* As1 Be1 P1 Sn1 (I212121, No. 24), point defect Vac_P (q = 0), P-rich: ML-r2SCAN defect formation energy 2.14 eV
* Se4 Y2 Zn1 (P63mc, No. 186), point defect Vac_Y (q = 0), Y-rich: ML-r2SCAN defect formation energy 8.41 eV
* Bi6 O12 Ru1 (P-1, No. 2), point defect Vac_O (q = 0), O-rich: ML-r2SCAN defect formation energy 0.72 eV
* Zn2SeO (P-4m2), neutral Zn vacancy, Zn-rich: ML-r2SCAN defect formation energy 3.34 eV